Estimated by a model fitted to DFT

Calculations on LaSn3(111) grown on K2PdCl6(111) with estimated r²SCAN+rVV10 (remark: this method failed a lab check: work of separation) yield a work of separation per unit area of 1.1 J/m^2.
With estimated r²SCAN+rVV10, we obtain for Ni2In3(10-10) grown on orthorhombic CsPbBr3(010) (remark: this method failed a lab check: work of separation) a work of separation per unit area of 0.7 J/m^2.
Calculations on Bi(0001) grown on Gd2BiO2(101) with estimated r²SCAN+rVV10 yield a work of separation per unit area of 0.5 J/m^2.
With estimated r²SCAN+rVV10, we obtain for YPd3(100) grown on Gd3BiO3(100) (remark: this method failed a lab check: work of separation) a work of separation per unit area of 2.3 J/m^2.
Calculations on LuIr2(100) grown on RhTe(10-10) with estimated r²SCAN+rVV10 yield a work of separation per unit area of 2.2 J/m^2.
With estimated r²SCAN+rVV10, we obtain for BaAg2(011) grown on ScGe(111) a work of separation per unit area of 1.1 J/m^2.
With estimated r²SCAN+rVV10, we obtain for P63/m Nb3Se4(10-10) on I4/mmm MoSi2(001) a work of separation per unit area of 1.9 J/m^2.
With estimated r²SCAN+rVV10, we obtain for RbI(110) grown on Sr2GeSe4(010) a work of separation per unit area of 0.4 J/m^2.
Calculations on Nb(110) grown on BaTiF6(11-20) with estimated r²SCAN+rVV10 (remark: this method failed a lab check: work of separation) yield a work of separation per unit area of 0.8 J/m^2.
With estimated r²SCAN+rVV10, we obtain for Fm-3m Ag(111) on Fm-3m DyH2(110) a work of separation per unit area of 1.6 J/m^2.
Calculations on Ti2O3(01-12) grown on hexagonal GaN(11-20) with estimated r²SCAN+rVV10 (remark: this method failed a lab check: work of separation) yield a work of separation per unit area of 2.6 J/m^2.
With estimated r²SCAN+rVV10, we obtain for Fm-3m Co2MnSn(100) on P-3m1 Pr2O2S(0001) (remark: this method failed a lab check: work of separation) a work of separation per unit area of 1.9 J/m^2.
Calculations on Ba3In2O6(001) grown on RbAu(110) with estimated r²SCAN+rVV10 yield a work of separation per unit area of 0.5 J/m^2.
Calculations on AgInTe2(001) grown on CaBr2(010) with estimated r²SCAN+rVV10 yield a work of separation per unit area of 0.4 J/m^2.
Calculations on AlB2(0001) grown on Ba2ZrS4(001) with estimated r²SCAN+rVV10 (remark: this method failed a lab check: work of separation) yield a work of separation per unit area of 0.8 J/m^2.
Calculations on I4/mmm TaNi2(001) on R-3m Ba3Nb2O8(0001) with estimated r²SCAN+rVV10 (remark: this method failed a lab check: work of separation) yield a work of separation per unit area of 0.5 J/m^2.
With estimated r²SCAN+rVV10, we obtain for CuAl2(101) grown on ZrC(100) a work of separation per unit area of 2.4 J/m^2.
With estimated r²SCAN+rVV10, we obtain for SnSe2(0001) grown on AlAs(111)A a work of separation per unit area of 1.1 J/m^2.
With estimated r²SCAN+rVV10, we obtain for NiMnSb(100) grown on TiSb2(110) a work of separation per unit area of 2.5 J/m^2.
With estimated r²SCAN+rVV10, we obtain for CoSn2(110) grown on Li3Sb(111) (remark: this method failed a lab check: work of separation) a work of separation per unit area of 1.1 J/m^2.
Calculations on ThSe(100) grown on Rh(110) with estimated r²SCAN+rVV10 yield a work of separation per unit area of 3.6 J/m^2.
With estimated r²SCAN+rVV10, we obtain for TiSe(10-10) grown on NiGe(001) a work of separation per unit area of 1.1 J/m^2.
Calculations on MgAu(110) grown on Ag2GeS3(100) with estimated r²SCAN+rVV10 (remark: this method failed a lab check: work of separation) yield a work of separation per unit area of 0.9 J/m^2.
Calculations on TaC(100) grown on InSb(111)A with estimated r²SCAN+rVV10 (remark: this method failed a lab check: work of separation) yield a work of separation per unit area of 0.8 J/m^2.